ML estimates for materials that may not exist (not first-principles results)

Crystal  Symmetry  Case  Theory  Remark  Result
NaBiTa$_2$O$_7$ (100) surface  Imma, no. 74  -  ML-PBEsol  -  surface energy σ 1.0 J/m²
junction between Al$_{0.125}$In$_{0.875}$P and AlAs, coherently strained to (001)-oriented InP  -  -  ML-HSE06+SOC  this method failed a lab check  barrier height for electrons going from In$_{0.875}$Al$_{0.125}$P to AlAs 0.2 eV
Ag(100) covered by Ta$_2$AlC(0001)  -  -  ML-r²SCAN+rVV10  this method failed a lab check  work per unit area to separate the interface into two free surfaces 3.4 J/m²
Os2Si  Pnma  (112) surface  ML-r2SCAN  -  work function Φ 5.0 eV